* Mg<sub>3</sub>SbP (R-3), evaluated at temperature T = 300 K: ML-r²SCAN Wigner coherence term as a percentage of total κ<sub>L</sub> 10
* TiNa<sub>4</sub>SbO<sub>6</sub> (C222<sub>1</sub>), evaluated at temperature T = 300 K: ML-r²SCAN Wigner coherence term as a percentage of total κ<sub>L</sub> 22
* copper gallium aluminum telluride (Cu<sub>2</sub>GaAlTe<sub>4</sub>) (I-42m), evaluated at temperature T = 300 K: ML-r²SCAN+rVV10 Wigner coherence term as a percentage of total κ<sub>L</sub> 1
* PtSnS3 (C2/m), at 300 K: ML-r²SCAN+rVV10 Wigner coherence term as a percentage of total κ<sub>L</sub> 1
* calcium silver rhodium oxide (Ca<sub>2</sub>AgRhO<sub>6</sub>) (I-42d), evaluated at temperature T = 300 K: ML-r²SCAN Wigner coherence term as a percentage of total κ<sub>L</sub> 12
* CdPb<sub>2</sub>SeO<sub>6</sub> (C2/c), evaluated at temperature T = 300 K: ML-r²SCAN Wigner coherence term as a percentage of total κ<sub>L</sub> 36
* Sn2Te5 (C2/m), at 300 K: ML-r²SCAN+rVV10 Wigner coherence term as a percentage of total κ<sub>L</sub> 9
* strontium neodymium oxide (SrNd<sub>2</sub>O<sub>4</sub>) (Fd-3m), evaluated at temperature T = 300 K: ML-r²SCAN Wigner coherence term as a percentage of total κ<sub>L</sub> 3
* magnesium manganese sulfide (MgMn<sub>2</sub>S<sub>4</sub>) (P1), evaluated at temperature T = 300 K: ML-r²SCAN Wigner coherence term as a percentage of total κ<sub>L</sub> 7
* strontium chromium protactinium oxide (Sr<sub>2</sub>CrPaO<sub>6</sub>) (P2<sub>1</sub>/c), evaluated at temperature T = 300 K: ML-r²SCAN+U Wigner coherence term as a percentage of total κ<sub>L</sub> 11
* Cu<sub>4</sub>Ga<sub>4</sub>B<sub>2</sub>Te<sub>8</sub>S<sub>3</sub> (I-4), evaluated at temperature T = 300 K: ML-r²SCAN+rVV10 Wigner coherence term as a percentage of total κ<sub>L</sub> 3
* Ba4CdRuO9 (P42/m), at 300 K: ML-r²SCAN Wigner coherence term as a percentage of total κ<sub>L</sub> 26
* zinc iron oxide (ZnFe<sub>2</sub>O<sub>4</sub>) (I4<sub>1</sub>/amd), evaluated at temperature T = 300 K: ML-r²SCAN+U Wigner coherence term as a percentage of total κ<sub>L</sub> 3
* scheelite VSmO<sub>4</sub>, evaluated at temperature T = 300 K: ML-r²SCAN Wigner coherence term as a percentage of total κ<sub>L</sub> 5
* FeAs4 (P21/c), at 300 K: ML-r²SCAN Wigner coherence term as a percentage of total κ<sub>L</sub> 1
* MgCd<sub>2</sub>V<sub>2</sub>O<sub>8</sub> (P2<sub>1</sub>/c), evaluated at temperature T = 300 K: ML-r²SCAN+U Wigner coherence term as a percentage of total κ<sub>L</sub> 41
* K<sub>3</sub>YGd<sub>2</sub>O<sub>6</sub> (Pnnm), evaluated at temperature T = 300 K: ML-r²SCAN Wigner coherence term as a percentage of total κ<sub>L</sub> 7
* Ca<sub>4</sub>As<sub>2</sub>Te (I-42d), evaluated at temperature T = 300 K: ML-r²SCAN Wigner coherence term as a percentage of total κ<sub>L</sub> 14
* AgAuTeO3 (P-1), at 300 K: ML-r²SCAN Wigner coherence term as a percentage of total κ<sub>L</sub> 14
* potassium rubidium vanadium oxide (KRbV<sub>2</sub>O<sub>6</sub>) (C2/c), evaluated at temperature T = 300 K: ML-r²SCAN Wigner coherence term as a percentage of total κ<sub>L</sub> 29
* lithium lanthanum oxide (LiLaO<sub>2</sub>) (P2<sub>1</sub>/c), evaluated at temperature T = 300 K: ML-r²SCAN Wigner coherence term as a percentage of total κ<sub>L</sub> 22
* CrLa<sub>6</sub>Ge<sub>2</sub>S<sub>14</sub> (P3), evaluated at temperature T = 300 K: ML-r²SCAN Wigner coherence term as a percentage of total κ<sub>L</sub> 15
* Zr3MoN6 (R3), at 300 K: ML-r²SCAN Wigner coherence term as a percentage of total κ<sub>L</sub> 12
* Mn<sub>2</sub>SrNP (I4mm), evaluated at temperature T = 300 K: ML-r²SCAN Wigner coherence term as a percentage of total κ<sub>L</sub> 1